Estimated by a model fitted to DFT

We ran ML-r2SCAN+rVV10 on Re(0001) on NbSi2(11−21) (C40 structure) (remark: this method has passed no lab check, and failed one on pairs that react) and found that its work of separation is 4.77 J/m².
When a film of LaNi2(111) on ThGe(100) is calculated with ML-r2SCAN+rVV10, the work of separation is 1.9 J/m².
When a film of BaPd(111) on hexagonal MoTe2(0001) is calculated with ML-r2SCAN+rVV10 (remark: this method failed a lab check: work of separation), the work of separation is 0.76 J/m².
We ran ML-r2SCAN+rVV10 on a film of SnO2(101) on CuRhO2(10-14) and found that its work of separation is 2.12 J/m².
We ran ML-r2SCAN+rVV10 on a film of Mo3B2(100) on TlF3(010) (remark: this method failed a lab check: work of separation) and found that its work of separation is 4.71 J/m².
When a film of Ti2O(10-10) on CoAl2O4(111) is calculated with ML-r2SCAN+rVV10 (remark: this method failed a lab check: work of separation), the work of separation is 3.34 J/m².
When Im-3m Li(111) on Pnma SrCaGe(001) is calculated with ML-r2SCAN+rVV10 (remark: this method failed a lab check: work of separation), the work of separation is 1 J/m².
When a film of Nb2C(011) on monoclinic Al2O3(100) is calculated with ML-r2SCAN+rVV10 (remark: this method failed a lab check: work of separation), the work of separation is 0.98 J/m².
When Cmcm ScSi(001) on P-3m1 SrMg2Sb2(0001) is calculated with ML-r2SCAN+rVV10 (remark: this method failed a lab check: work of separation), the work of separation is 0.97 J/m².
When a film of ZrGe(001) on Ti2GaN(0001) is calculated with ML-r2SCAN+rVV10, the work of separation is 3.77 J/m².
When a Fe(110) coating on NaTaO3(010) is calculated with ML-r2SCAN+rVV10 (remark: this method failed a lab check: a work of adhesion's change between two substrates), the work of separation is 0.72 J/m².
We ran ML-r2SCAN+rVV10 on a film of hexagonal CdS(10-10) on CaS(100) and found that its work of separation is 0.55 J/m².
When a film of LaZn5(11-21) on Bi(01-12) is calculated with ML-r2SCAN+rVV10, the work of separation is 1.54 J/m².
When a film of Na3P(0001) on Bi2Se3(0001) is calculated with ML-r2SCAN+rVV10, the work of separation is 0.48 J/m².
When a film of Ti2O(01-11) on Cr3C2(100) is calculated with ML-r2SCAN+rVV10, the work of separation is 4.34 J/m².
When a film of Ti3InN(100) on BaMoO3(100) is calculated with ML-r2SCAN+rVV10, the work of separation is 5 J/m².
We ran ML-r2SCAN+rVV10 on a film of Zr5Te4(100) on PtSn2(111) and found that its work of separation is 0.62 J/m².
We ran ML-r2SCAN+rVV10 on a film of Pd(100) on Cu3Sn(021) and found that its work of separation is 3.51 J/m².
We ran ML-r2SCAN+rVV10 on a Hf(0001) coating on Si2N2O(110) (remark: this method failed its lab check) and found that its work of separation is 2.77 J/m².
We ran ML-r2SCAN+rVV10 on a film of hexagonal NbN(10-10) on Cu3Al(001) and found that its work of separation is 1.9 J/m².
We ran ML-r2SCAN+rVV10 on a film of Cu(110) on tetragonal YSi2(001) and found that its work of separation is 2.91 J/m².
When a film of HfC(100) on MoSe2(0001) is calculated with ML-r2SCAN+rVV10 (remark: this method failed a lab check: work of separation), the work of separation is 0.5 J/m².
We ran ML-r2SCAN+rVV10 on Rh(111) on TiSi(001) (FeB structure) (remark: this method has passed no lab check, and failed one on pairs that react) and found that its work of separation is 4.47 J/m².
When a film of V3Sn(111) on Sn(101) is calculated with ML-r2SCAN+rVV10, the work of separation is 2.83 J/m².